{"compound": "CaAs2O6", "space_group": "R3", "method": "ML-r²SCAN", "static k value": 11}